At the ML-r2SCAN+rVV10 level, amorphous Ca15As85 (remark: a learned potential made the glass) shows a formation energy per atom of -0.22 eV per atom.